Estimated by a model fitted to DFT

With estimated HSE06, we obtain for Be replacing Al next to Se replacing O (BeAl–SeO) in alpha-aluminium oxide [R$\bar{3}$c, rhombohedral] (remark: shallow levels aren't counted) a charge-state transition level (4+/3+) referenced to the VBM of 0.26 eV.
With ML-estimated HSE06, we obtain for Hf replacing In next to W replacing In (HfIn–WIn) in bixbyite indium sesquioxide (remark: shallow levels aren't counted) a charge-state transition level (4+/3+) referenced to the VBM of 2.22 eV.
Calculations on Cd on W's site next to P on W's site in 2H-WSe2 [P63/mmc] with ML-estimated HSE06 (remark: shallow levels aren't counted) yield a charge-state transition level (+/0) referenced to the VBM of 0.03 eV.
Calculations on vanadium in an interstitial position next to vanadium in an interstitial position in diamond cubic elemental silicon [Fd$\bar{3}$m, cubic] with ML-HSE06 yield a binding energy (vanadium$_{\mathrm{i}}^{0}$ + vanadium$_{\mathrm{i}}^{+}$ -> (vanadium$_{\mathrm{i}}$-vanadium$_{\mathrm{i}}$)$^{+}$, energy released on pairing) of 1.26 eV.
Calculations on S on As's site next to interstitial Na in zinc-blende GaAs [F-43m] with surrogate HSE06 (remark: shallow levels aren't counted) yield a charge-state transition level (2+/0) referenced to the VBM of 1.12 eV.
With ML-estimated HSE06, we obtain for interstitial F next to interstitial N in C [Fd-3m] a binding energy (F$_{\mathrm{i}}^{-}$ + N$_{\mathrm{i}}^{0}$ -> (F$_{\mathrm{i}}$-N$_{\mathrm{i}}$)$^{-}$, energy released on pairing) of 1.11 eV.
Calculations on Ba on Si's site next to La on Si's site in beta-Si3N4 [P63/m] with ML-HSE06 (remark: shallow levels aren't counted) yield a charge-state transition level (−/2−) referenced to the VBM of 2.57 eV.
Calculations on Ti replacing Si next to interstitial C (Ti$_{\mathrm{Si}}$–C$_{\mathrm{i}}$) in 4H-carborundum [P6$_3$mc, hexagonal] with ML-estimated HSE06 yield a binding energy (Ti$_{\mathrm{Si}}^{0}$ + C$_{\mathrm{i}}^{2+}$ -> (Ti$_{\mathrm{Si}}$-C$_{\mathrm{i}}$)$^{2+}$, energy released on pairing) of 0.91 eV.